A fitted model's guesses for possibly hypothetical materials.

When Im-3m Nb(110) on Cmcm DyCl3(010) is calculated with ML-r²SCAN+rVV10 with HSE06 band edges (remark: this method failed a lab check; 4f levels left out), the n-type SBH is 0.33 eV.
When I4/mcm Mo2B(001) on Amm2 KNbO3(010) is calculated with ML-r²SCAN+rVV10 with HSE06 band edges (remark: this method failed a lab check), the n-type SBH is -0.13 eV.
When P-62m Pd2Si(0001) on Fd-3m C(111), coincidence cell 4 is calculated with ML-r²SCAN+rVV10 with HSE06 band edges (remark: this method failed a lab check), the n-type SBH is 4.36 eV.
We ran ML-r²SCAN+rVV10 with HSE06 band edges on I41/amd Sn(100) on I41/amd Mg2NF(001) (remark: this method failed a lab check) and found that its n-type SBH is 1.57 eV.